Output of a DFT surrogate for real and hypothetical materials (not first-principles results)

Fm-3m ScS(100)/Fm-3m YSe(100) junction; ML-r2SCAN+rVV10 (remark: this method failed a lab check); work of separation W_sep 0.82 J/m2
Pbcn Rh2S3(100)/Ia-3 Sc2O3(110) junction; ML-r2SCAN+rVV10 (remark: this method failed a lab check); work of separation W_sep 1.11 J/m2
P63mc BeO(0001)A/Fm-3m Au(111) junction; ML-r2SCAN+rVV10 (remark: this method failed a lab check); work of separation W_sep 1.04 J/m2
Pnma SrCaSn(001)/P21 Te2O5(100) junction; ML-r2SCAN+rVV10 (remark: this method failed a lab check); work of separation W_sep 3.64 J/m2